Values estimated by a neural network for materials that may not exist:

Crystal; Symmetry; System; Method; Remark; Result
V; #194; isolated Rh solute atom; ML-r2SCAN meta-GGA; -; heat of solution from its element -1.3 eV
Ge–Mg–O glass (28.8 at.% Ge, 6.8 at.% Mg and 64.4 at.% O); -; -; ML-HSE06 hybrid DFT; a learned potential made the glass; estimated gap with tail states 4.5 eV
hexagonal Ho(101̄0)/rock-salt HoS(100) interface; -; -; ML-r2SCAN+rVV10; this method failed a lab check; work of separation 1.5 J/m²
silver containing dissolved bromine at 850 kelvin; -; -; ML-r2SCAN meta-GGA; -; free energy of segregation to grain boundaries -0.5 eV
monolayer antimonene on Hf(0001); -; -; ML-r2SCAN+rVV10 with HSE06 band edges; this method failed a lab check; electron barrier 0.8 eV
Fe₃MgO₄(010); #31; -; ML-r2SCAN meta-GGA; -; surface energy 0.9 J/m2
Al₄Ni₃Ru; #123; -; ML-r2SCAN meta-GGA; -; plasma frequency 5.0 eV
Si–Ge–Na–O glass (21.5 at.% Si, 10.4 at.% Ge, 2.8 at.% Na and 65.3 at.% O); -; -; ML-r2SCAN meta-GGA; a learned potential made the glass; static dielectric constant 4.8
ClGaO; #164; -; ML-r2SCAN+rVV10; -; mean electron effective mass 0.4 m_e
ClNdO₄W; #2; -; ML-r2SCAN meta-GGA; -; bulk modulus 62 GPa
CoSi; R-3m; (01-18) surface; ML-r2SCAN meta-GGA; -; surface energy 1.9 J/m2
Au in Cu at 900 K; -; -; ML-r2SCAN meta-GGA; -; free energy of segregation to grain boundaries -0.3 eV
Cu₃MgTe₄; #215; -; ML-r2SCAN+rVV10; -; estimated band gap 0.0 eV
ordered Al₀.₈Ga₀.₂N(103); #71; -; an ML model of the study of adsorption in HSE06 (starting from r2SCAN's structures); -; adsorption energy of O by HSE06 1.6 eV
MgO₈ThV₂; #4; -; ML-r2SCAN+U; -; formation energy -3.0 eV/atom
O₁₁Ru₄Sr₄; #1; -; ML-r2SCAN meta-GGA; -; plasma frequency 1.4 eV